Predictions of a model fitted to DFT for known or invented materials (not first-principles results).

With ML-r²SCAN, we obtain for Cu$_7$Ca$_3$ in #12 a width of hyperbolic range of 0.00 eV. Calculations on Tl$_5$Si$_3$Sb in #193 with ML-r²SCAN yield a width of hyperbolic range of 0.00 eV. Calculations on Pt$_3$ZnGe in #25 with ML-r²SCAN yield a width of hyperbolic range of 0.00 eV. Calculations on Y$_6$HgSe$_2$S$_3$ in #12 with ML-r²SCAN yield a width of hyperbolic range of 0.00 eV. With ML-r²SCAN, we obtain for Tl2In8Ga5Sn6 in P2 a width of hyperbolic range of 0.00 eV. With ML-r²SCAN, we obtain for Ho$_2$Cu$_3$SbGe$_4$ in #115 a width of hyperbolic range of 0.00 eV. With ML-r²SCAN, we obtain for Hf$_2$GaCo$_3$SnAu$_6$ in #123 a width of hyperbolic range of 0.00 eV. Calculations on YCr$_2$GeSi in #107 with ML-r²SCAN yield a width of hyperbolic range of 0.00 eV. With ML-r²SCAN+rVV10, we obtain for CsPd2Sb in P63/mmc a width of hyperbolic range of 0.88 eV. Calculations on In$_4$Fe$_{15}$Co$_5$W$_{16}$ in #123 with ML-r²SCAN yield a width of hyperbolic range of 0.00 eV. Calculations on Pr$_2$PCl in #194 with ML-r²SCAN yield a width of hyperbolic range of 0.13 eV. With ML-r²SCAN, we obtain for Ca$_2$Ag$_4$Pd$_8$Au$_5$C$_2$ in #6 a width of hyperbolic range of 0.00 eV. Calculations on Sc$_2$MoPt$_9$ in #123 with ML-r²SCAN yield a width of hyperbolic range of 0.00 eV. With ML-r²SCAN, we obtain for Gd5YAu5 in C2/m a width of hyperbolic range of 0.00 eV. With ML-r²SCAN, we obtain for ErMn$_{9}$Ni$_{3}$ in R32 a width of hyperbolic range of 0.00 eV. Calculations on ordered SrCa$_2$Sn$_{1.5}$Ge$_{0.5}$ in #115 with ML-r²SCAN yield a width of hyperbolic range of 0.56 eV. Calculations on Ba2PdAgP2 in P-6m2 with ML-r²SCAN+rVV10 yield a width of hyperbolic range of 0.43 eV. With ML-r²SCAN, we obtain for MgZr$_2$Ni$_9$ in #123 a width of hyperbolic range of 0.00 eV. Calculations on Zr$_3$RhPt$_2$Zn$_3$ in #189 with ML-r²SCAN yield a width of hyperbolic range of 0.00 eV. With ML-r²SCAN, we obtain for SrCa3Ni3Ag2Au6 in Fmmm a width of hyperbolic range of 0.00 eV. Calculations on Ba$_3$Sc$_8$Ga$_2$NiIr$_{10}$ in #42 with ML-r²SCAN yield a width of hyperbolic range of 0.00 eV. With ML-r²SCAN, we obtain for TbCaGe in #186 a width of hyperbolic range of 0.00 eV. Calculations on Ti2B in Pnma with ML-r²SCAN yield a width of hyperbolic range of 0.00 eV. Calculations on SrRhZnGe2 in Imm2 with ML-r²SCAN yield a width of hyperbolic range of 0.00 eV.